Estimated by a model fitted to DFT

Formula & Functional & Remark & W_sep [J/m^2] \\
\hline
hexagonal LaZn5(10-10) deposited on orthorhombic RbO(011) & surrogate r2SCAN+rVV10 & this method failed a lab check: work of separation & 0.49 \\
cubic Ca(100) deposited on tetragonal NbAs(001) & surrogate r2SCAN+rVV10 & - & 2.26 \\
orthorhombic PdSi(101) deposited on tetragonal CuInSe2(101) & surrogate r2SCAN+rVV10 & this method failed a lab check: work of separation & 1.04 \\
P6222 NbGe2(10-10) on F-43m NiMnSb(110) & surrogate r2SCAN+rVV10 & - & 2.35 \\
I-4 Ti3Ge(101) on Pm-3m ScAl3(111) & surrogate r2SCAN+rVV10 & - & 2.9 \\
trigonal NiTe2(0001) deposited on hexagonal ZrB2(10-11) & surrogate r2SCAN+rVV10 & - & 1.48 \\
orthorhombic SrCO3(101) deposited on orthorhombic LaBO3(101) & surrogate r2SCAN+rVV10 & - & 1.57 \\
P63/mcm Hf5Si3(10-10) on I4/m Hf5Te4(110) & surrogate r2SCAN+rVV10 & - & 2.31 \\